According to ML-r²SCAN with spin–orbit coupling, SnAs₂ (Pnma) has an energy separation of the spin-split conduction bands of 0 meV.

According to ML-r²SCAN with spin–orbit coupling, NaGdMgTeO6 (P21/m) has an energy separation of the spin-split conduction bands of 0 meV.

According to ML-r²SCAN with spin–orbit coupling, Al₄CaSrH₁₆ (P2₁2₁2) has an energy separation of the spin-split conduction bands of 0 meV.

According to ML-r²SCAN with spin–orbit coupling, CdLi₂SiO₄ (Pmn2₁) has an energy separation of the spin-split conduction bands of 0 meV.

At the ML-r²SCAN with spin–orbit coupling level, YKCs₂Br₆ (Fm-3m) shows an energy separation of the spin-split conduction bands of 0 meV.

According to ML-r²SCAN with spin–orbit coupling, Tl₈Li₉K₃I₅Br₁₅ (P2₁) has an energy separation of the spin-split conduction bands of 37 meV.

According to ML-r²SCAN with spin–orbit coupling, Sr2PbUS6 (P21/c) has an energy separation of the spin-split conduction bands of 0 meV.

At the ML-r²SCAN with spin–orbit coupling level, Sr3Ga(BO3)3 (Immm) shows an energy separation of the spin-split conduction bands of 0 meV.

According to ML-r²SCAN with spin–orbit coupling, MgSbF5 (C2/c) has an energy separation of the spin-split conduction bands of 0 meV.

At the ML-r²SCAN with spin–orbit coupling level, BaSrMo2O8 (I-4m2) shows an energy separation of the spin-split conduction bands of 0 meV.

According to ML-r²SCAN with spin–orbit coupling, Dy₄SrSi₅O₁₇ (P2₁/m) has an energy separation of the spin-split conduction bands of 0 meV.

According to ML-r²SCAN with spin–orbit coupling, Ce₂CaSrAs₄ (P-1) has an energy separation of the spin-split conduction bands of 0 meV.